formula & space group & case & theory & remark & result \\
\hline
AgHgGaSe3 & Cm & - & ML-r2SCAN+rVV10 and r2SCAN & - & largest squared thickness coupling factor 1.18 % \\
Ca$_2$FeO$_6$Te & P2$_1$/c, no. 14 & neutral vacant oxygen site & ML-r2SCAN+U & - & ΔM$_{tot}$ per vacancy 0.004 μB \\
Hf2MoGe & P4/mmm & - & ML-r2SCAN meta-GGA & - & C11 247 GPa \\
amorphous Ge7S58Se35 & - & - & ML-r2SCAN+rVV10 & a learned potential made the glass & average coordination number Z 2.1 \\